Surrogate-model predictions

surrogate r2SCAN+rVV10 predicts that the cubic ZnSe2 (110)/tetragonal MgH2 (110) interface has a work of separation W_sep of 0.87 J/m^2.
surrogate r2SCAN+rVV10 predicts that the cubic Nb3Sn (100)/tetragonal Zr5Te4 (110) interface has a work of separation W_sep of 1.77 J/m^2.
surrogate r2SCAN+rVV10 predicts that the orthorhombic LaRhO3 (001)/cubic Rb2S (110) interface has a work of separation W_sep of 1 J/m^2.
surrogate r2SCAN+rVV10 gives the hexagonal Cr2AlC (0001)/cubic VN (100) interface a work of separation W_sep of 3.38 J/m^2.
surrogate r2SCAN+rVV10 predicts that the cubic LiZn (110)/cubic Co (110) interface has a work of separation W_sep of 3.11 J/m^2.
surrogate r2SCAN+rVV10 gives the hexagonal Er (10-11)/cubic Be2C (111) interface (remark: this method failed a lab check: work of separation) a work of separation W_sep of 1.84 J/m^2.
surrogate r2SCAN+rVV10 gives the trigonal CaSb2O6 (11-20)/cubic Si (111) interface a work of separation W_sep of 3.32 J/m^2.
surrogate r2SCAN+rVV10 predicts that the hexagonal La10Si8O3 (10-10)/orthorhombic Si2N2O (100) interface (remark: this method failed a lab check: work of separation) has a work of separation W_sep of 2.93 J/m^2.
surrogate r2SCAN+rVV10 gives the cubic LaB6 (111)/orthorhombic YGe3 (001) interface a work of separation W_sep of 1.43 J/m^2.
surrogate r2SCAN+rVV10 gives the tetragonal NbAs (101)/cubic PbTe (100) interface (remark: this method failed a lab check: work of separation) a work of separation W_sep of 1.34 J/m^2.
surrogate r2SCAN+rVV10 predicts that the rhombohedral PtTe (0001)/cubic SrTe (100) interface (remark: this method failed a lab check: work of separation) has a work of separation W_sep of 0.46 J/m^2.
surrogate r2SCAN+rVV10 gives the orthorhombic GeSe (100)/orthorhombic InBr (010) interface a work of separation W_sep of 0.4 J/m^2.